Machine-learning estimates, not calculations

Crystal, Symmetry, Case, Functional, Remark, Result
4H-SiC, -, pair made of a ruthenium substitutional on carbon and a vanadium substitutional on silicon, ML-predicted hybrid DFT (HSE06), shallow levels aren't counted, (2+/+) level's depth below the conduction band minimum 1.85 eV
theta-Al2O3, -, Al at an O site next to a Mn interstitial, ML-predicted HSE06, shallow levels aren't counted, +7/+5 thermodynamic level below the CBM 5.24 eV
InGaZnO4, P2/m, "N_O-Ti_Ga complex, an ordered alloy", ML-estimated HSE06, shallow levels aren't counted, E_C − ε(+5/+1) 2.34 eV